Within ML-DFT (r2SCAN), (TiO2)0.754(Y2O3)0.097(Ta2O5)0.046(SrO)0.103 glass (remark: a learned potential made the glass) is found to have a static dielectric constant of 25.

Ge23Si20Se57 glass (at.%) was studied in ML-DFT (r2SCAN) (remark: a learned potential made the glass), where its static dielectric constant equals 11.

Ge37Si37Te7Se19 glass (at.%) was studied in ML-DFT (r2SCAN) (remark: a learned potential made the glass), where its static dielectric constant equals 16.

Within ML-DFT (r2SCAN), (Al2O3)0.449(SnO2)0.551 glass (remark: a learned potential made the glass) is found to have a static dielectric constant of 11.

GeO2–SnO2–Ga2O3 glass (87.6 mol% GeO2, 9.3 mol% SnO2, 3.1 mol% Ga2O3) was studied in ML-DFT (r2SCAN) (remark: a learned potential made the glass), where its static dielectric constant equals 6.5.

Within ML-DFT (r2SCAN), (SnO2)0.723(Ga2O3)0.13(SiO2)0.147 glass (remark: a learned potential made the glass) is found to have a static dielectric constant of 13.

Within ML-DFT (r2SCAN), Ge13Sb5Te26S56 glass (at.%) (remark: a learned potential made the glass) is found to have a static dielectric constant of 13.

Within ML-DFT (r2SCAN), (ZrO2)0.822(Al2O3)0.111(TiO2)0.067 glass (remark: a learned potential made the glass) is found to have a static dielectric constant of 21.

Within ML-DFT (r2SCAN), Al0.72Si0.16Bi0.12O0.65N0.62 glass (remark: a learned potential made the glass) is found to have a static dielectric constant of 11.

Within ML-DFT (r2SCAN), amorphous Hf54Al26Sr20 oxide (remark: a learned potential made the glass) is found to have a static dielectric constant of 15.

(HfO2)0.64(Al2O3)0.143(ZrO2)0.217 glass was studied in ML-DFT (r2SCAN) (remark: a learned potential made the glass), where its static dielectric constant equals 18.

SiO2–MgO–Al2O3 glass (83.3 mol% SiO2, 12.5 mol% MgO, 4.2 mol% Al2O3) was studied in ML-DFT (r2SCAN) (remark: a learned potential made the glass), where its static dielectric constant equals 4.6.